Properties predicted by machine learning for possibly hypothetical materials

Within ML-HSE06, Sb<sub>2</sub>SeS<sub>5</sub> (Cmcm, orthorhombic) is found to have an estimated band gap of 0.56 eV.